Machine-learning estimates, not calculations

ML-r2SCAN+rVV10 gives hexagonal La(0001) on a cubic LaTe(100) substrate a work of separation of 1.23 J/m².
ML-r2SCAN+rVV10 predicts that Im-3m K(110) on Pnma NaMgF3(001) (remark: this method failed a lab check: work of separation) has a work of separation of 0.34 J/m².